Machine-learning estimates, not calculations

The C-Cu pair (C_i–Cu_Hf) in m-HfO2 was studied in ML-estimated DFT-HSE06, where its binding energy (positive if they attract) (Cu_Hf(-3) + C_i(0) → Cu_Hf–C_i(-3)) equals 1.59 eV. The Li-Ge pair (Li_Al–Ge_Al) in α-Al2O3 was studied in estimated DFT-HSE06, where its binding energy (positive if they attract) (Ge_Al(+1) + Li_Al(+1) → Ge_Al–Li_Al(+2)) equals 0.03 eV. The Se-As pair (Se_O–As_Si) in α-quartz SiO2 was studied in ML-DFT-HSE06, where its binding energy (positive if they attract) (Fermi level at the conduction band's bottom) equals 1.16 eV. Be on Si's site next to P on Si's site in diamond cubic Si [Fd-3m] was studied in ML-estimated DFT-HSE06, where its binding energy (positive if they attract) (Fermi level at mid-gap) equals 1.13 eV. Cl on N's site next to Mg on Al's site in wurtzite AlN [P63mc] was studied in ML-estimated DFT-HSE06, where its binding energy (positive if they attract) (Cl_N(0) + Mg_Al(-1) → Cl_N–Mg_Al(-1)) equals 0.54 eV. The Li-Ge pair (Li_i–Ge_Ga) in GaN was studied in surrogate DFT-HSE06, where its binding energy (positive if they attract) (between neutral defects) equals -0.47 eV. Mg on Ga's site next to interstitial Cl in β-Ga2O3 [C2/m] was studied in surrogate DFT-HSE06, where its binding energy (positive if they attract) (Mg_Ga(-1) + Cl_i(+1) → Mg_Ga–Cl_i(0)) equals 0.93 eV. The F-P pair (F_i–P_Ti) in anatase TiO2 [#141] was studied in surrogate DFT-HSE06, where its binding energy (positive if they attract) (P_Ti(+1) + F_i(0) → P_Ti–F_i(+1)) equals 0.25 eV. The Sc-As pair (Sc_Si–As_C) in 4H-SiC was studied in ML-predicted DFT-HSE06, where its binding energy (positive if they attract) (Fermi level at the conduction band's bottom) equals 0.57 eV. The Zn-La pair (Zn_Ga–La_Ga) in GaAs was studied in ML-predicted DFT-HSE06, where its binding energy (positive if they attract) (Fermi level at the conduction band's bottom) equals 0.06 eV. The Ni-Ga pair (Ni_i–Ga_O) in baddeleyite (ZrO2) was studied in surrogate DFT-HSE06, where its binding energy (positive if they attract) (Ga_O(+3) + Ni_i(+2) → Ga_O–Ni_i(+5)) equals -0.26 eV. The Cd-C pair (Cd_Zr–C_O) in HfZrO4 [#7] (an ordered alloy) was studied in ML-predicted DFT-HSE06, where its binding energy (positive if they attract) (Fermi level at the host's own trapped hole's level) equals 1.76 eV.